monolayer WSe2 on Td-MoTe2 by ML-r2SCAN+rVV10 → unrelaxed work of separation 0.27 J/m²
Ti2CCl2–ZrSe3 monolayer interface by ML-r2SCAN+rVV10 → unrelaxed work of separation 0.29 J/m²
VTe2–InSe monolayer interface by ML-r2SCAN+rVV10 → unrelaxed work of separation 0.25 J/m²
Cr (100)–GaSe monolayer interface by ML-r2SCAN+rVV10 → unrelaxed work of separation 4.18 J/m²
Ag (100)–SnS2 monolayer interface by ML-r2SCAN+rVV10 → unrelaxed work of separation 0.94 J/m²
Mo (110)–GeS monolayer interface by ML-r2SCAN+rVV10 → unrelaxed work of separation 4.21 J/m²
monolayer HfSe2 on TaC(100) by ML-r2SCAN+rVV10 → unrelaxed work of separation 0.92 J/m²
Ti (0001)–BiOCl monolayer interface by ML-r2SCAN+rVV10 → unrelaxed work of separation 5.40 J/m²